Task: estimate the ML-r2SCAN+rVV10 result for La2SeBi4 (P-4m2).
Answer: plasma frequency 4.7 eV

Task: estimate the ML-r2SCAN meta-GGA result for RuRh6Sr (Fmmm, orthorhombic).
Answer: plasma frequency 4.4 eV

Q: What does ML-r2SCAN meta-GGA give for Ta8CoRh3 (P-3m1, trigonal)?
A: The plasma frequency is 3.2 eV.

Q: What does ML-r2SCAN meta-GGA give for TiNiAl2 (P4/mmm, tetragonal)?
A: The plasma frequency is 4.3 eV.